Properties predicted by machine learning for known or invented materials.

an ML model of the study of a defect (r²SCAN+rVV10, against HSE06's band edges) run on Au3NbTe4 (gold niobium telluride) [P-43m], Mg interstitial (Mg_{i}) (remark: further charges may be stable) finished: defect formation energy for a midgap Fermi level, minimized over the allowed atomic chemical potentials = 2.29 eV
an ML model of a dielectric-dependent hybrid + SOC run on NaTaO3/KTaxSb1−xO3 (x = 0.75) on a (001) SrTiO3 substrate (remark: this method failed a lab check) finished: conduction-band offset (KTa0.75Sb0.25O3 minus NaTaO3) = -0.25 eV
ML-r²SCAN with HSE06 band edges run on In6WO12 (indium tungsten oxide) [R-3], O interstitial (O_{i}) (remark: further charges may be stable) finished: (+/0) CTL above the VBM = 1.39 eV
ML-r²SCAN+rVV10 run on single-layer α-In2Se3 (tetrahedral In down) contacted by NiTe2 finished: unrelaxed W_sep = 0.27 J m-2
ML-r²SCAN+rVV10 with HSE06 band edges run on Ag2OSe2Sn [Cmc21], Sn monovacancy (V_{Sn}), under the most favorable growth conditions for the defect (remark: further charges may be stable) finished: defect formation energy at mid-gap = 1.62 eV
ML-r²SCAN+rVV10 run on Si6H5O4Br2F [P21/c] finished: shear modulus = 7.6 GPa
ML-r2SCAN run on amorphous SiO2/HfO2 stack with an oxide layer whose cations are 50% dysprosium and 50% holmium (remark: a learned potential made the glass; this method failed a lab check; the HfO2 is largely crystalline) finished: threshold voltage shift ΔV_th = -0.361 V
ML-r2SCAN run on Sc(OH)3 [R-3] finished: high-frequency dielectric constant ε_∞ (r2SCAN) = 3.02